Learned estimates of DFT results for known or invented materials:

According to ML-r2SCAN meta-GGA, the (0001) surface of Cu5Si3N [P63/mcm] has a surface energy σ of 0.88 J/m².
At the ML-r2SCAN+rVV10 level, amorphous Ge50Sn29S21 (remark: a learned potential made the glass) shows an energy of formation ΔE_f of 0.00 eV per atom.
At the ML-r2SCAN meta-GGA level, Mg6SnS8 [Fm-3m] (at 300 K) shows a κ_L (isotopically pure) of 4.1 W/(m·K).
According to ML-HSE06 hybrid DFT, a cadmium-on-potassium antisite in K6ZnCd2SiSn2S12 [Pc] (remark: further charges may be stable) has a trap level E_t − E_v (+1/0) of 2.41 eV.
According to ML-HSE06 + SOC, the Ga–Si0.25Ge0.75 heterointerface, coherently strained to (110)-oriented Ge (remark: this method failed a lab check) has a VBM of Ga relative to Si0.25Ge0.75 of -0.18 eV.
At the ML-HSE06 + SOC level, the Rh–In0.4375Ga0.5625P heterointerface, coherently strained to (001)-oriented GaAs (remark: this method failed a lab check) shows a CBM of In0.4375Ga0.5625P relative to Rh of 0.16 eV.
At the ML-r2SCAN+U level, lead zinc cobalt oxide (PbZn14CoO16) [P4/mmm] (at 300 kelvin) shows a κ_L (isotopically pure) of 6.1 W/(m·K).
At the ML-r2SCAN+rVV10 level, Fm-3m BaF2(110) on I-42d ZnSnAs2(110) (remark: this method failed a lab check) shows an ideal work of separation of 0.65 J/m².
According to ML-r2SCAN+U, lithium manganese chloride (Li2Mn3Cl8) [R-3m] (remark: without LO-TO splitting) has a maximum zone-center phonon frequency (no LO-TO splitting) of 342 cm-1.
According to ML-r2SCAN+rVV10, La2SiO5 [P1] has a predicted band gap of 4.71 eV.
According to an ML model of the study of adsorption in HSE06 (starting from r2SCAN's structures), the (2-1-13) TiAg2TeO6 surface [R3] has a S adsorption energy (HSE06) of 0.33 eV.
At the ML-r2SCAN+rVV10 level, amorphous Hf66Ag20Zr14 oxide (remark: a learned potential made the glass) shows an elastic modulus of 129 GPa.
According to ML-r2SCAN+rVV10, In12Ca3C3Se21S8 [I4mm] (remark: without LO-TO splitting) has a maximum zone-center phonon frequency (no LO-TO splitting) of 1141 cm-1.
At the ML-r2SCAN meta-GGA level, the (01-12) surface of Ta5Al2P3 [R-3m] shows a surface energy σ of 1.75 J/m².
At the ML-r2SCAN meta-GGA level, the (110) ZnGe3Se4 surface [Pm] shows a surface energy σ of 0.25 J/m².
At the ML-r2SCAN meta-GGA level, crystalline TiYN2 in contact with ZrO2, with 2 interfacial O atoms per nm² (remark: a learned potential made the glass) shows a rigid work of separation of 4.09 J/m².
According to ML-r2SCAN+rVV10 with HSE06 band edges, a MoSe2(0001)/SrWO4(101) stack has a VBM of MoSe2 relative to SrWO4 of 1.49 eV.
According to ML-r2SCAN meta-GGA, a (112)-oriented surface of Pt5GaBi intermetallic [P4/mmm] has an E_vac − E_F of 4.92 eV.
At the ML-r2SCAN+rVV10 level, melt-quenched amorphous Zr0.53Si0.42Al0.05O0.79N0.79 (remark: a learned potential made the glass) shows an energy of formation ΔE_f of -2.32 eV per atom.
At the ML-r2SCAN+rVV10 level, the (101) surface of CdGeS [P21/m] shows an E_vac − E_F of 4.36 eV.
According to ML-r2SCAN meta-GGA, a neutral O vacancy in Na3InV2O8 [C2/m] (O-rich) has a ΔE_f of 4.73 eV.
At the ML-HSE06 + SOC level, the MgS0.375Se0.625–MgS0.5Se0.5 heterointerface, coherently strained to (001)-oriented In0.25Al0.75Sb (remark: this method failed a lab check) shows a VBM of MgS0.375Se0.625 relative to MgS0.5Se0.5 of 0.02 eV.
According to an ML model of a learned potential, melt-quenched amorphous Ti0.53Si0.47O1.63N0.24 has a density ρ of 3.23 g cm⁻³.
According to ML-r2SCAN+rVV10, melt-quenched amorphous Mg77H18C5 (mass density 1.928 g cm⁻³) (remark: a learned potential made the glass) has an elastic modulus of 44.2 GPa.
According to ML-r2SCAN meta-GGA, hafnium magnesium zinc nitride (HfMgZnN4) [C2/m] has a predicted band gap of 1.24 eV.
According to ML-r2SCAN meta-GGA, PdCoO2/InAlP2(001) has an areal energy density of the interface of -3.03 J/m².
According to ML-HSE06 hybrid DFT, Cu16Cd8Sn7SiSe32 [I-42m] has a predicted band gap of 0.77 eV.
At the ML-r2SCAN+rVV10, quasi-harmonic to first order level, Bi4Sb3Se [Pm] shows an α_V/3 at 300 K (r2SCAN) of 16.5 ×10⁻⁶ K⁻¹.
At the ML-HSE06 + SOC level, the In0.125Al0.3125Ga0.5625As–In0.3125Al0.6875As0.1875P0.8125 heterointerface, coherently strained to (001)-oriented GaAs (remark: this method failed a lab check) shows a CBM of In0.3125Al0.6875As0.1875P0.8125 relative to In0.125Al0.3125Ga0.5625As of -0.12 eV.
According to ML-r2SCAN meta-GGA, a (10-10)-oriented surface of RuRhGa2 intermetallic [P6_3mc] has an E_vac − E_F of 4.65 eV.
According to ML-HSE06 + SOC, the Al0.8125Ga0.1875P–In0.5625Ga0.4375As0.625P0.375 heterointerface, coherently strained to (001)-oriented InP (remark: this method failed a lab check) has a VBM of Al0.8125Ga0.1875P relative to In0.5625Ga0.4375As0.625P0.375 of -0.38 eV.
According to ML-r2SCAN with hybrid band edges, a B0.8Ba0.2O1.02P0.25/1L MoS2 stack (remark: a learned potential made the glass; this method failed a lab check) has a CBM of B0.8Ba0.2O1.02P0.25 relative to MoS2 of 3.15 eV.